crystal & method & remark & formation energy [eV per atom] \\
\hline
melt-quenched amorphous SiO$_2$–Al$_2$O$_3$–B$_2$O$_3$ (78.8 mol% SiO$_2$, 12.7 mol% Al$_2$O$_3$, 8.5 mol% B$_2$O$_3$) & ML-r2SCAN+rVV10 & a learned potential made the glass & -2.93 \\